| Formula | Theory | Remark | Work of separation [J/m^2] |
|---|---|---|---|
| Tl (0001) on ScN (001) (rock salt structure) | ML-r²SCAN+rVV10 | this method failed a lab check | 0.72 |
| Pd (111) on NiGe (011) (MnP structure) | ML-r²SCAN+rVV10 | this method failed a lab check | 3.18 |
| TiN (001) on BaSO4 (001) (baryte structure) | ML-r²SCAN+rVV10 | this method failed a lab check | 0.53 |
| Y (0001) on Li3PO4 (010) (lithiophosphate structure) | ML-r²SCAN+rVV10 | this method failed a lab check | 0.85 |
| Rh(111) on SiC(10−10) (4H structure) | ML-r²SCAN+rVV10 | this method failed a lab check | 3.77 |
| Pb(111) on HfSiO4(101) (zircon structure) | ML-r²SCAN+rVV10 | this method failed a lab check | 0.67 |
| Rh(111) on LaScO3(010) (orthorhombic perovskite structure) | ML-r²SCAN+rVV10 | this method failed a lab check | 1.52 |
| Pb (111) on Pt-terminated PtCoO2 (0001) (delafossite structure) | ML-r²SCAN+rVV10 | this method failed a lab check | 3.52 |
| Zn(0001) on SnO2-ended BaSnO3(001) (cubic perovskite structure) | ML-r²SCAN+rVV10 | this method failed a lab check | 1.07 |
| Nb(110) on C(0001) (graphite structure) | ML-r²SCAN+rVV10 | this method failed a lab check | 1.36 |
| Co (0001) on Mo-terminated MoB2 (0001) (rhombohedral MoB2 structure) | ML-r²SCAN+rVV10 | this method failed a lab check | 4.99 |
| Pt3Sn (111) on Ti-terminated PbTiO3 (100) (tetragonal perovskite structure) | ML-r²SCAN+rVV10 | this method failed a lab check | 1.10 |
| AgMg (110) on AlPO4 (10−12) (berlinite structure) | ML-r²SCAN+rVV10 | this method failed a lab check | 0.66 |
| TiN (001) on TiAl-terminated Ti3AlC (111) (antiperovskite structure) | ML-r²SCAN+rVV10 | this method failed a lab check | 2.72 |
| Fe(110) on NbC(001) (rock salt structure) | ML-r²SCAN+rVV10 | this method failed a lab check | 3.33 |
| Cr (110) on TaSi2 (10−11) (C40 structure) | ML-r²SCAN+rVV10 | this method failed a lab check | 3.93 |
| Pb(001) on Ta-ended TaN(0001) (tungsten carbide structure) | ML-r²SCAN+rVV10 | this method failed a lab check | 2.75 |
| Na (110) on Bi2O3 (−101) (bismite structure) | ML-r²SCAN+rVV10 | this method failed a lab check | 0.72 |
| Re (0001) on B-terminated ScB2 (0001) (aluminium diboride structure) | ML-r²SCAN+rVV10 | this method failed a lab check | 6.01 |
| Al3Sc (111) on SiO2 (0001) (quartz structure) | ML-r²SCAN+rVV10 | this method failed a lab check | 0.24 |
| Fe(110) on YAlO3(001) (orthorhombic perovskite structure) | ML-r²SCAN+rVV10 | this method failed a lab check | 1.88 |
| Al (111) on C (111) (diamond structure) | ML-r²SCAN+rVV10 | this method failed a lab check | 1.10 |
| Pb (111) on In2O3 (11−20) (corundum structure) | ML-r²SCAN+rVV10 | this method failed a lab check | 0.82 |
| CuZn (110) on Ni2Si (210) (Co2Si structure) | ML-r²SCAN+rVV10 | this method failed a lab check | 3.19 |
| Bi (0001) on InTaO4 (010) (wolframite structure) | ML-r²SCAN+rVV10 | this method failed a lab check | 0.48 |
| RuAl (110) on Sr2TiO4 (001) (K2NiF4 structure) | ML-r²SCAN+rVV10 | this method failed a lab check | 1.09 |
| CuZn (110) on SiC (11−20) (4H structure) | ML-r²SCAN+rVV10 | this method failed a lab check | 2.30 |
| Pb(111) on AlF3(11−20) (rhombohedral trifluoride structure) | ML-r²SCAN+rVV10 | this method failed a lab check | 0.20 |
| CuZn(110) on VB(101) (CrB structure) | ML-r²SCAN+rVV10 | this method failed a lab check | 3.31 |
| Cd(0001) on MgCO3(10−14) (calcite structure) | ML-r²SCAN+rVV10 | this method failed a lab check | 0.34 |
| Pb (111) on Pt2Si (101) (ThH2 structure) | ML-r²SCAN+rVV10 | this method failed a lab check | 1.72 |
| RuAl(110) on ZrN(110) (rock salt structure) | ML-r²SCAN+rVV10 | this method failed a lab check | 3.49 |